Task: estimate the ML-r2SCAN result for Y12Zr2Al21Cr4Ga18 (space group I-4m2).
Answer: plasma energy 2.02 eV

Q: What does ML-r2SCAN give for Ba3PaC (space group Pm-3m)?
A: The plasma energy is 2.22 eV.

Q: What does ML-r2SCAN+rVV10 give for Au2BF8 (space group C2/m)?
A: The plasma energy is 2.13 eV.

Q: What does ML-r2SCAN give for MgPd2P2 (space group Pbam)?
A: The plasma energy is 3.94 eV.